Estimated by a model fitted to DFT

tetragonal HfSiS(001) on bcc V(111) was studied in estimated r2SCAN+rVV10, where its interface separation energy equals 2.36 J m⁻².

Within estimated r2SCAN+rVV10, the TiSi-terminated Mn5Si3-structured Ti5Si3(10−11)/Pb(001) interface (remark: this method has passed no lab check, and failed one on pairs that react) is found to have a work of interfacial separation per unit area of 1.69 J m⁻².

Within estimated r2SCAN+rVV10, bcc W(100) on tetragonal CoSn2(101) is found to have an interface separation energy of 3.66 J m⁻².

Within estimated r2SCAN+rVV10, cubic GaN(110) on monoclinic SrAl4O7(001) is found to have an interface separation energy of 1.44 J m⁻².

orthorhombic PdF4(010) on tetragonal CaHCl(001) was studied in estimated r2SCAN+rVV10, where its interface separation energy equals 0.91 J m⁻².

orthorhombic Y3Ge4(001) on monoclinic LaNbO4(010) was studied in estimated r2SCAN+rVV10 (remark: this method failed a lab check: work of separation), where its interface separation energy equals 1.39 J m⁻².

Within estimated r2SCAN+rVV10, tetragonal VNi3(101) on cubic ZrMo2(110) is found to have an interface separation energy of 5.34 J m⁻².

Within estimated r2SCAN+rVV10, monoclinic Pd7Se2(001) on fcc Ag(100) is found to have an interface separation energy of 2.11 J m⁻².

Within estimated r2SCAN+rVV10, tetragonal Cu2S(100) on cubic LiBr(100) is found to have an interface separation energy of 0.33 J m⁻².

Within estimated r2SCAN+rVV10, Pm-3m ScPd3(100) on Fm-3m Au(110) is found to have an interface separation energy of 3.48 J m⁻².

hexagonal Pt2Ge(10-10) on cubic KCl(110) was studied in estimated r2SCAN+rVV10 (remark: this method failed a lab check: work of separation), where its interface separation energy equals 0.53 J m⁻².

Within estimated r2SCAN+rVV10, MAX-phase V2GaC(0001) on orthorhombic ZrTe5(010) is found to have an interface separation energy of 2.05 J m⁻².

hexagonal MnSb(10-11) on tetragonal Sn(110) was studied in estimated r2SCAN+rVV10, where its interface separation energy equals 1.48 J m⁻².

Cmcm YSi(010) on P42/mnm MnO2(100) was studied in estimated r2SCAN+rVV10 (remark: this method failed a lab check: work of separation), where its interface separation energy equals 3.42 J m⁻².

P6/mmm LaCu2(10-10) on Fm-3m SrF2(110) was studied in estimated r2SCAN+rVV10 (remark: this method failed a lab check: work of separation), where its interface separation energy equals 0.99 J m⁻².

cubic FeNi3(100) on hexagonal Ho(0001) was studied in estimated r2SCAN+rVV10, where its interface separation energy equals 4.01 J m⁻².

Within estimated r2SCAN+rVV10, F-43m CdTe(100) on Fm-3m NiO(100) is found to have an interface separation energy of 0.64 J m⁻².

L12 CuAu3(100) on cubic Co2MnSi(111) was studied in estimated r2SCAN+rVV10, where its interface separation energy equals 3.34 J m⁻².

Within estimated r2SCAN+rVV10, hexagonal Zr(0001) on cubic BaF2(111) (remark: this method failed a lab check: work of separation) is found to have an interface separation energy of 0.91 J m⁻².

Within estimated r2SCAN+rVV10, trigonal Ta2C(01-11) on tetragonal Y2BiO2(103) is found to have an interface separation energy of 1.97 J m⁻².

cubic HfB12(111) on hexagonal ZrNi3(0001) was studied in estimated r2SCAN+rVV10, where its interface separation energy equals 5.72 J m⁻².

Within estimated r2SCAN+rVV10, hexagonal MnBi(10-10) on α-MoB(001) is found to have an interface separation energy of 2 J m⁻².

Within estimated r2SCAN+rVV10, the rock salt-structured ZrC(001)/Sc(0001) interface (remark: this method has passed no lab check, and failed one on pairs that react) is found to have a work of interfacial separation per unit area of 2.85 J m⁻².

Within estimated r2SCAN+rVV10, trigonal GaPO4(0001) on SiO2(101) [P4_12_12] is found to have an interface separation energy of 2.81 J m⁻².